Estimates from a network trained on simulations for materials that may not exist

When FrCsTe (P4/nmm) is calculated with ML-r2SCAN and r2SCAN+rVV10, the ε(0) is 7.6.
When InAs1−xSbx (x = 0.125)/InxAl1−xAs (x = 0.5625), strained to InP0.8125Sb0.1875 (001) is calculated with ML-HSE06 with spin–orbit coupling (remark: this method failed a lab check), the CBM of In0.5625Al0.4375As relative to InAs0.875Sb0.125 is 0.57 eV.
When glassy Sb32Se60S8 (at.%) is calculated with ML-r2SCAN+rVV10 (remark: a learned potential made the glass), the density (d) is 4.98 g/cm³.
We ran ML-r2SCAN with HSE06 band edges on the point defect Si_As in luzonite (Cu3AsS4) (Δμ at the growth limit of lowest defect ΔH_f) (remark: further charges may be stable) and found that its E_form (E_F at midgap) is -0.04 eV.
When GaAs/Al0.9375Ga0.0625As0.625Sb0.375, strained to GaAs (001) is calculated with ML-HSE06 with spin–orbit coupling (remark: this method failed a lab check), the CBM of Al0.9375Ga0.0625As0.625Sb0.375 relative to GaAs is 0.06 eV.
We ran ML-r2SCAN+rVV10 on RbNbTe2 (P-6m2) and found that its CBM effective mass is 0.65 m_e.
We ran ML-r²SCAN on the (2-1-13) surface of Na7NbO6 (R3) and found that its surface energy is 0.58 J/m2.
We ran ML-r²SCAN on Pd2Co4Sc3 (C2/m) and found that its shear modulus is 45.2 GPa.
When one cobalt and one platinum atom with their lattice sites swapped in Pt6Co5Cr (Immm) (charge: 0) is calculated with ML-r²SCAN, the E_f (close antisite pair) is 0.18 eV.
We ran ML-r²SCAN on PdIr4La8 (C2/m) and found that its bulk modulus is 45.0 GPa.
We ran ML-r2SCAN with hybrid band edges on amorphous LaYO3 on monolayer MoS2 (remark: a learned potential made the glass; this method failed a lab check) and found that its CBM of LaYO3 relative to MoS2 is 3.67 eV.
We ran ML-r²SCAN on one gallium and one magnesium atom with their lattice sites swapped in MgGa2Sc2 (P4/mbm) (charge: 0) and found that its E_f (close antisite pair) is 0.82 eV.
We ran ML-r²SCAN on Cu and Al on each other's sites in ScCuAl4 (I4/mmm) (charge: 0) and found that its E_f (close antisite pair) is 0.77 eV.
When the point defect As_Si in orthorhombic Ru2Si3 is calculated with ML-r2SCAN with HSE06 band edges (remark: further charges may be stable), the (+1/0) defect level above the top of the valence band is 1.08 eV.
We ran ML-r2SCAN+rVV10 on glassy HfO2–Nb2O5–Ga2O3 (64.9 mol% HfO2, 22.3 mol% Nb2O5, 12.8 mol% Ga2O3) (remark: a learned potential made the glass) and found that its Young's modulus of elasticity is 113 GPa.
We ran ML-r2SCAN+rVV10 on monolayer BiOBr on Au(110) and found that its work of adhesion W_adh for rigid separation is 0.45 J/m2.
We ran ML-r2SCAN+rVV10 and HSE06 on SrCu(SeO4)(OH)2 (P21/m) and found that its ε(0) is 7.6.
When CaScRuO6 (P-31c) is calculated with ML-r²SCAN (remark: without LO-TO splitting), the top zone-centre optical mode is 713 cm-1.
We ran ML-r²SCAN on glassy SrO–SiO2 (86 mol% SrO, 14 mol% SiO2) (remark: a learned potential made the glass) and found that its static dielectric constant is 13.0.
When rhombohedral double perovskite Ba2BiSbO6 (10-14) with a monoclinic LuTaO4 (11-1) overlayer is calculated with ML-r2SCAN+rVV10 (remark: this method failed a lab check), the interfacial work of separation is 1.41 J/m2.
We ran ML-r2SCAN+rVV10 on the Ni (111)/ML ZrS2 junction and found that its work of adhesion W_adh for rigid separation is 1.60 J/m2.
We ran ML-r2SCAN+rVV10 on the (42-3) facet of ZnHg2S3 (C2) and found that its E_vac − E_VBM is 6.07 eV.
When Cmcm MgTi2O5(110) on Fd-3m Si(110), fit 3 is calculated with ML-r2SCAN+rVV10 (remark: this method failed a lab check), the interfacial work of separation is 1.25 J/m2.
We ran ML-r2SCAN+rVV10 on the (0001) surface of KRhS2 (R-3m) and found that its E_vac − E_VBM is 1.47 eV.